Machine-learning estimates, not calculations

crystal	case	theory	fixed-charge binding energy for Pt_Si(0) + H_i(+1) → Pt_Si–H_i(+1) [eV]
4H-SiC	nearest-neighbour pair of an interstitial H atom and Pt occupying one Si site	ML-HSE06	1.07